Calculated results with some random noise added

crystal	symmetry	case	method	result
monoclinic HfO2	-	nearest-neighbour pair of Y at a site normally held by Hf and one Ti atom in place of a host Hf atom	approximate HSE06	complex binding energy, Ti_Hf(-1) + Y_Hf(-1) → Ti_Hf–Y_Hf(-2) -0.08 eV
beta-Si3N4	P63/m	complex of a single Ti atom replacing Si and Al at a site normally held by Si at nearest-neighbour separation	approximate HSE06	pair binding energy at total charge -2 -0.47 eV
4H-SiC	-	1NN complex of the C vacancy with Sc at a site normally held by Si	approximate HSE06	E_B (neutral) 3.95 eV
silicon	-	Au_Si-Ga_Si pair	approximate HSE06	charge-neutral pair binding energy 1.27 eV